Neural-network predictions for real and hypothetical materials (not first-principles results):

formula & symmetry & theory & lightness (L*) \\
\hline
TaNi2B2 & I4/mmm & ML-DFT (r2SCAN) & 78.1 \\
V3Cr3Mn2 & Pn-3m & ML-DFT (r2SCAN) & 78.8 \\
Si4Ir2Rh & I-42d & ML-DFT (r2SCAN) & 70.9 \\
Ba2Pd3In5 & Ibam & ML-DFT (r2SCAN) & 81.4 \\
Sb4CuSn & C2/c & ML-DFT (r2SCAN) & 86.6 \\
Y2CoAl & P2_1/m & ML-DFT (r2SCAN) & 78.5 \\
SrPt2Mg10 & P4_12_12 & ML-DFT (r2SCAN) & 88.5 \\
VCo6Cu2SiW3 & P21/m & ML-DFT (r2SCAN) & 80.5 \\